Formula	Space group	Theory	Result
Ag4PtZn5	P4/mmm	ML-DFT-r2SCAN	ρλ product along the best axis 9 ×10⁻¹⁶ Ω m²
Mn15Al6Co7Si9	Pbca	ML-DFT-r2SCAN	magnetization 0.19 T
KTeO2F	P2_1/c	ML-DFT-r2SCAN	vibrational zero-point energy 50 meV/atom
Ca6Mg5Ag	Cmmm	ML-DFT-r2SCAN	reflectance at the dip 54 %
NbO(PaO4)	Pna2_1	ML-DFT-r2SCAN	birefringence 0.13
BaCaMgP2	Cm	ML-r2SCAN+rVV10	m*_DOS,h 0.9 mₑ
HgZnSi2P4	I-4	ML-DFT-r2SCAN	maximum shear piezoelectric coefficient d 2.1 pC/N
Na5Tm4Ge4O16F	I-4	ML-DFT-r2SCAN	n 1.8